Surrogate-model predictions

formula & theory & work of separation [J/m2] \\
\hline
I-4 Ni3P(110) on P63/mmc Tm(10-11) & ML-estimated r2SCAN+rVV10 & 3.64 \\
cubic Ir(111) grown on CsCl-type HoHg(111) & ML-estimated r2SCAN+rVV10 & 3.9 \\